# Learned estimates of DFT results (not first-principles results)

crystal, space group, system, method, remark, ionization energy [eV]
LiPrCl4, No. 88, (101) surface, ML-r²SCAN+rVV10, 4f levels left out, 7.9
Cu3V2O8, No. 166, (10-17) surface, ML-r²SCAN+rVV10, -, 6.9
RaGaInS4, No. 82, (100) surface, ML-r2SCAN meta-GGA, -, 6.3
KLi3TiTeSe3, No. 62, (101) surface, ML-r²SCAN+rVV10, -, 4.8
Ca7Cd4As4Te5, No. 164, (01-15) surface, ML-r²SCAN+rVV10, -, 4.3
BeAl4S7, No. 9, (010) surface, ML-r²SCAN+rVV10, -, 6.5
Li2PtTe3, Pnma, (010) surface, ML-r2SCAN meta-GGA, -, 4.6
Cu3ScSe3, No. 148, (0001) surface, ML-r²SCAN+rVV10, -, 5.2
Al5Cr3O12, No. 11, (101) surface, ML-r²SCAN+U, -, 5.9
CrO3, No. 164, (01-13) surface, ML-r²SCAN+U, -, 8.8
Be2PdBr6, No. 53, (010) surface, ML-r²SCAN+rVV10, -, 6.8
Sr4Bi2Se, Pbam, (012) surface, ML-r2SCAN meta-GGA, -, 3.0